Estimated by a model fitted to DFT

At the ML-estimated r2SCAN+rVV10 level, Pm-3m RuAl(110) on R-3m B6P(10-11) (remark: this method failed a lab check: work of separation) shows a work of separation per unit area of 4.51 J/m². According to ML-estimated r2SCAN+rVV10, cubic MgAg (110)/orthorhombic BaBr₂ (001) (remark: this method failed a lab check: work of separation) has a work of separation per unit area of 0.42 J/m². According to ML-estimated r2SCAN+rVV10, tetragonal TaO₂ (110)/orthorhombic Ni₂Si (100) has a work of separation per unit area of 1.87 J/m². At the ML-estimated r2SCAN+rVV10 level, trigonal Ti₆O (0001)/cubic PbSe (110) (remark: this method failed a lab check: work of separation) shows a work of separation per unit area of 2.32 J/m². At the ML-estimated r2SCAN+rVV10 level, NaCl-type InTe (110)/MgCu2-type HfMo₂ (110) shows a work of separation per unit area of 2.76 J/m². At the ML-estimated r2SCAN+rVV10 level, ε-Cu₁₅Si₄ (110)/rhombohedral AlF₃ (101̄4) (remark: this method failed a lab check: work of separation) shows a work of separation per unit area of 0.52 J/m². According to ML-estimated r2SCAN+rVV10, tetragonal MgF₂ (101)/orthorhombic InS (010) has a work of separation per unit area of 0.66 J/m². At the ML-estimated r2SCAN+rVV10 level, P21/m TiS3(001) on Fm-3m RbBr(100) shows a work of separation per unit area of 0.24 J/m². According to ML-estimated r2SCAN+rVV10, Li (110) in contact with SnO₂ (110) (remark: this method failed a lab check: a work of adhesion's change between two substrates) has an interface separation energy of 2.66 J/m². According to ML-estimated r2SCAN+rVV10, I4/mmm RbAgO(110) on R-3m RbLaSe2(11-20) has a work of separation per unit area of 0.5 J/m². According to ML-estimated r2SCAN+rVV10, Pm-3m ScPt(110) on R-3m RbLuS2(0001) (remark: this method failed a lab check: work of separation) has a work of separation per unit area of 0.29 J/m². At the ML-estimated r2SCAN+rVV10 level, orthorhombic SrCaGe (100)/hexagonal perovskite Ba₅Nb₄O₁₅ (0001) shows a work of separation per unit area of 1.15 J/m². At the ML-estimated r2SCAN+rVV10 level, Zr (0001) in contact with Si-terminated Ti₃SiC₂ (0001) (remark: this method has passed no lab check, and failed one on pairs that react) shows an interface separation energy of 4.36 J/m². According to ML-estimated r2SCAN+rVV10, hexagonal Nb₅N₆ (101̄2)/rosiaite-type PbSb₂O₆ (101̄1) (remark: this method failed a lab check: work of separation) has a work of separation per unit area of 2.59 J/m². At the ML-estimated r2SCAN+rVV10 level, orthorhombic TiGe₂ (111)/CuAu-I-type MnPt (001) shows a work of separation per unit area of 3.08 J/m². At the ML-estimated r2SCAN+rVV10 level, P6/mmm LaZn5(10-10) on Fd-3m Si(111) (remark: this method failed a lab check: work of separation) shows a work of separation per unit area of 2.73 J/m². According to ML-estimated r2SCAN+rVV10, Fm-3m Ni(111) on P3121 GeO2(10-10) (remark: this method failed a lab check: work of separation) has a work of separation per unit area of 2.47 J/m². At the ML-estimated r2SCAN+rVV10 level, cubic ZrO₂ (111)/6H SiC (0001)A shows a work of separation per unit area of 3.32 J/m². According to ML-estimated r2SCAN+rVV10, rutile-type IrO₂ (110)/face-centered cubic Al (100) has a work of separation per unit area of 3.98 J/m². According to ML-estimated r2SCAN+rVV10, Pa-3 CuS2(100) on F-43m GaAs(110) (remark: this method failed a lab check: work of separation) has a work of separation per unit area of 0.63 J/m². At the ML-estimated r2SCAN+rVV10 level, tetragonal Ni₃P (100)/orthorhombic ScSi (111) shows a work of separation per unit area of 3.03 J/m². According to ML-estimated r2SCAN+rVV10, Sn (100) in contact with CaWO₄ (001) (remark: this method failed a lab check: a work of adhesion's change between two substrates) has an interface separation energy of 0.32 J/m². According to ML-estimated r2SCAN+rVV10, rhombohedral Te₄O₉ (0001)/cubic CdTe (111)B has a work of separation per unit area of 0.46 J/m². According to ML-estimated r2SCAN+rVV10, P-4m2 AlInP2(001) [zincblende (100)] on Pm-3m SrTiO3(110) has a work of separation per unit area of 0.78 J/m².